ML-r2SCAN gives a neutral vacant Ca site in Ca6Co2Cu (Immm) (Ca-rich) a formation energy of 1.08 eV. ML-r2SCAN gives a neutral O vacancy in Mg3ZnAs4O14 (C2/m) (O-rich) a formation energy of 2.17 eV. ML-r2SCAN gives a neutral vacant N site in YCoN2 (Amm2) (N-rich) a formation energy of 0.73 eV. ML-r2SCAN predicts that a neutral vacant Ca site in Ca5Al5Sn (P-6m2) (Ca-rich) has a formation energy of 1.55 eV.